Surrogate-model predictions

Crystal & Space group & Case & Theory & Remark & Result \\
\hline
hexagonal La2O3 & - & Zr on La's site next to interstitial H & ML-HSE06 & - & binding energy with the Fermi level at the conduction band's bottom 0.03 eV \\
crystalline InGaZnO4, with Ga and Zn ordered in rows & - & boron atom occupying a zinc site paired with a V_Zn vacancy & ML-HSE06 & - & complex binding energy with E_F at the conduction band's bottom 1.14 eV \\
monoclinic Ga2O3 & - & nearest-neighbor pair of a Ti_Ga substitution and molybdenum at a gallium site & surrogate HSE06 & - & neutral-state association energy 0.05 eV \\
4H-SiC & P63mc & substitutional Ga on the C sublattice next to N in place of one C atom & ML-HSE06 & - & energy gain upon Ga_C(-1) + N_C(+1) → Ga_C–N_C(0) 0.72 eV \\
beta-Si3N4 & - & 1NN complex of the Mn_i defect with the La_Si substitutional defect & ML-HSE06 & - & binding energy associated with La_Si(-1) + Mn_i(-1) → La_Si–Mn_i(-2) -0.06 eV \\
monoclinic HfO2 & - & Be on Hf's site next to interstitial O & ML-estimated HSE06 & - & binding energy for E_F pinned at mid-gap 0.16 eV \\
wurtzite AlN & - & interstitial Cr next to an interstitial Cr atom & surrogate HSE06 & shallow levels aren't counted & thermodynamic charge transition level (+1/0) from the valence band 3.83 eV \\
zinc-blende GaAs & - & As_Ga substitutional defect in the first coordination shell of an extra Li atom between lattice sites & estimated HSE06 & shallow levels aren't counted & transition level below conduction band (+2/+1) 1.11 eV \\